Machine-learning estimates, not calculations

Crystal	Functional	Remark	Work of separation [J/m²]
tetragonal TiGa3(112)/tetragonal YSi2(001)	surrogate r²SCAN+rVV10	-	2.06
cubic CoCr2O4(100)/tetragonal SrS2(001)	surrogate r²SCAN+rVV10	-	2.1
face-centered cubic Au(111)/cubic LaNi2(110)	surrogate r²SCAN+rVV10	-	3
I4/mcm CoSn2(110) on P6/mmm YCu5(11-21)	surrogate r²SCAN+rVV10	-	2.51
I41/amd ZrSiO4(100) on I-42d CdSnAs2(101)	surrogate r²SCAN+rVV10	-	0.56
cubic YSe(100)/cubic TiW(100) [bcc (100)]	surrogate r²SCAN+rVV10	-	1.61
cubic AuZn(110)/tetragonal BaTiO3(100)	surrogate r²SCAN+rVV10	this method failed a lab check: work of separation	1.05
body-centered cubic Mo(110)/TaN(10-11) (P-62m)	surrogate r²SCAN+rVV10	-	4.14
tetragonal SrMoO4(001)/cubic antiperovskite K3OI(100)	surrogate r²SCAN+rVV10	-	1.04
cubic CoSi(100)/CsCl-type VTc(100)	surrogate r²SCAN+rVV10	-	5.14
bcc Cs(111)/hexagonal C(0001)	surrogate r²SCAN+rVV10	-	0.33
body-centered cubic K(110)/face-centered cubic Au(100)	surrogate r²SCAN+rVV10	-	1.34
tetragonal Ga2AsP(001) [zincblende (100)]/cubic ZnS(110)	surrogate r²SCAN+rVV10	-	0.65
hexagonal Ti2AlC(0001)/tetragonal Mn2Au(110)	surrogate r²SCAN+rVV10	-	3.63
cementite-type Cr3C(001)/B2 TbZn(100)	surrogate r²SCAN+rVV10	-	4.03
B2 PrCd(100)/rhombohedral RbLaSe2(0001)	surrogate r²SCAN+rVV10	this method failed a lab check: work of separation	0.36
Im-3m Mo(110) on Pm-3m ScPt(111)	surrogate r²SCAN+rVV10	-	3.5
tetragonal Th2N2Te(103)/cubic TbNiSb(110)	surrogate r²SCAN+rVV10	-	1.24
hexagonal Pm(0001)/trigonal SrMg2Bi2(0001)	surrogate r²SCAN+rVV10	this method failed a lab check: work of separation	1.53
cubic SrF2(111)/cubic Rb2S(111)	surrogate r²SCAN+rVV10	-	0.18
cubic Laves phase MgCu2(111)/hexagonal WN(0001)	surrogate r²SCAN+rVV10	-	4.84
orthorhombic CaSnO3(100)/cubic ZnSe(110)	surrogate r²SCAN+rVV10	-	1.23
hexagonal LaBr3(10-10)/corundum-type Mg4Nb2O9(0001)	surrogate r²SCAN+rVV10	-	0.38
orthorhombic IrSi(101)/rhombohedral LaCuO2(11-20)	surrogate r²SCAN+rVV10	this method failed a lab check: work of separation	1.36
B2 TmTl(110)/delafossite PtCoO2(01-12)	surrogate r²SCAN+rVV10	-	3.14
cubic Rb2PtCl6(110)/cubic GaN(110)	surrogate r²SCAN+rVV10	-	0.38
cubic SrPd2(100)/cubic LaMg(110)	surrogate r²SCAN+rVV10	-	2.33
cubic YSe(100)/B1 ThSe(100)	surrogate r²SCAN+rVV10	-	1.21
hexagonal MoP(0001)/chalcopyrite MgGeP2(110)	surrogate r²SCAN+rVV10	this method failed a lab check: work of separation	3.64
cubic ZnS(110)/cubic perovskite RbCaF3(110)	surrogate r²SCAN+rVV10	-	0.72
hexagonal Ru(0001)/rhombohedral LiPb(10-11)	surrogate r²SCAN+rVV10	-	2.42
tetragonal Sn(100)/cubic Sc4C3(110)	surrogate r²SCAN+rVV10	this method failed a lab check: work of separation	1.9